CoS₂Br₁₂ [R3̄m, no. 166] by ML-r²SCAN+rVV10 => minimum principal-axis bare plasma energy ħω_p,min 0.9 eV
SnSc₆C₂Se₃ [R3̄m, no. 166] by ML-DFT-r2SCAN => minimum principal-axis bare plasma energy ħω_p,min 1.4 eV
PtCu₆Pd [P4/mmm, no. 123] by ML-DFT-r2SCAN => minimum principal-axis bare plasma energy ħω_p,min 6.3 eV
GaRh₃Hf₄ [Pmmm, no. 47] by ML-DFT-r2SCAN => minimum principal-axis bare plasma energy ħω_p,min 3.6 eV
CuPt₂Si₄ [R3̄m, no. 166] by ML-DFT-r2SCAN => minimum principal-axis bare plasma energy ħω_p,min 4.4 eV
AuPt₄La₂Sb₃ [P4̄m2, no. 115] by ML-DFT-r2SCAN => minimum principal-axis bare plasma energy ħω_p,min 2.5 eV
Zn₉Cu₆Mg₂Ca₂ [R3̄m, no. 166] by ML-DFT-r2SCAN => minimum principal-axis bare plasma energy ħω_p,min 4.8 eV
MoTi₂As₂ [P4/mbm, no. 127] by ML-DFT-r2SCAN => minimum principal-axis bare plasma energy ħω_p,min 3.4 eV
Sn₄Ga₃ZnBa₂ [P4̄m2, no. 115] by ML-DFT-r2SCAN => minimum principal-axis bare plasma energy ħω_p,min 1.3 eV
Al₃In₅Sr₂ [P4̄m2, no. 115] by ML-DFT-r2SCAN => minimum principal-axis bare plasma energy ħω_p,min 1.9 eV
Sn₂SrTe₄ [Cmcm, no. 63] by ML-r²SCAN+rVV10 => minimum principal-axis bare plasma energy ħω_p,min 0.7 eV
CuAg₂Sr [Pccn, no. 56] by ML-DFT-r2SCAN => minimum principal-axis bare plasma energy ħω_p,min 3.6 eV
AuCuBaP [P4/nmm, no. 129] by ML-DFT-r2SCAN => minimum principal-axis bare plasma energy ħω_p,min 1.1 eV
Y2Ni16Zn [R3m] by ML-DFT-r2SCAN => minimum principal-axis bare plasma energy ħω_p,min 2.9 eV
SrScC [P4/nmm] by ML-DFT-r2SCAN => minimum principal-axis bare plasma energy ħω_p,min 1.0 eV
RhSe2Br12 [R-3m] by ML-r²SCAN+rVV10 => minimum principal-axis bare plasma energy ħω_p,min 0.9 eV
Ti3VAl2 [Cmmm] by ML-DFT-r2SCAN => minimum principal-axis bare plasma energy ħω_p,min 2.0 eV
Zn₅PdRh₆ [Cmmm, no. 65] by ML-DFT-r2SCAN => minimum principal-axis bare plasma energy ħω_p,min 3.8 eV
ZnPd₂La₂ [P4/mbm, no. 127] by ML-DFT-r2SCAN => minimum principal-axis bare plasma energy ħω_p,min 3.4 eV
LaHf₃C₂ [Amm2, no. 38] by ML-DFT-r2SCAN => minimum principal-axis bare plasma energy ħω_p,min 2.3 eV
Sr3YTi2Au4 [Pnma] by ML-DFT-r2SCAN => minimum principal-axis bare plasma energy ħω_p,min 1.2 eV
ReTe₂Sn₂ [I4/mmm, no. 139] by ML-DFT-r2SCAN => minimum principal-axis bare plasma energy ħω_p,min 2.2 eV
AlZnIn4Ga8Au8 [R-3m] by ML-DFT-r2SCAN => minimum principal-axis bare plasma energy ħω_p,min 5.8 eV
Mg₁₁Ca₃ [Immm, no. 71] by ML-DFT-r2SCAN => minimum principal-axis bare plasma energy ħω_p,min 4.2 eV
AlSrBa [I4mm, no. 107] by ML-DFT-r2SCAN => minimum principal-axis bare plasma energy ħω_p,min 2.1 eV
Sn₂TbTe₃ [Immm, no. 71] by ML-r²SCAN+rVV10 => minimum principal-axis bare plasma energy ħω_p,min 2.2 eV
Hf4Zr4CuHgPt12 [P4/mmm] by ML-DFT-r2SCAN => minimum principal-axis bare plasma energy ħω_p,min 1.8 eV
YLaAs₁₀ [R3m, no. 160] by ML-DFT-r2SCAN => minimum principal-axis bare plasma energy ħω_p,min 0.9 eV
Zn₅PtSc₆ [Cmmm, no. 65] by ML-DFT-r2SCAN => minimum principal-axis bare plasma energy ħω_p,min 3.1 eV
GaAl₅Sb₆ [Cmmm, no. 65] by ML-DFT-r2SCAN => minimum principal-axis bare plasma energy ħω_p,min 3.9 eV
Ag₆Mg₁₈LaCa [Pnma, no. 62] by ML-DFT-r2SCAN => minimum principal-axis bare plasma energy ħω_p,min 3.0 eV
AlMn₃Ti₈Sc₃La [Pm, no. 6] by ML-DFT-r2SCAN => minimum principal-axis bare plasma energy ħω_p,min 1.2 eV